Neural-network predictions for possibly hypothetical materials (not calculations).

At the ML-r²SCAN+rVV10 level, MgZnHfS4 (110) in Imma, no. 74 shows an ionization energy of 6.1 eV.

According to ML-r²SCAN, LaDyAl2O6 (10-14) in R32, no. 155 (remark: 4f levels left out) has an ionization energy of 6.6 eV.

At the ML-r²SCAN level, Li2Ca3Sc2O5S2 (105) in I4/mmm, no. 139 shows an ionization energy of 4.1 eV.

According to ML-r²SCAN+rVV10, La3PSe6 (100) in Cmc21, no. 36 has an ionization energy of 4.9 eV.

According to ML-r²SCAN, Cs2KGaF6 (110) in Fm-3m, no. 225 has an ionization energy of 7.6 eV.

According to ML-r²SCAN, the (01-18) surface of Zn2HfTiN4 in R-3m has an ionization energy of 4.4 eV.

According to ML-r²SCAN, the (10-10) surface of MgHfN2 in P-6 has an ionization energy of 4.4 eV.

At the ML-r²SCAN level, As3N5 (100) in P-4m2, no. 115 shows an ionization energy of 5.9 eV.

According to ML-r²SCAN+rVV10, BrBiSe3 (0001) in R-3, no. 148 has an ionization energy of 6.2 eV.

According to ML-r²SCAN, Li2BrCl (10-10) in P3m1, no. 156 has an ionization energy of 7.4 eV.

According to ML-r²SCAN+rVV10, Ba2CaMoO6 (11-2) in P21/c, no. 14 has an ionization energy of 5.4 eV.

According to ML-r²SCAN, BiSnAsO6 (01-12) in R-3, no. 148 has an ionization energy of 6.7 eV.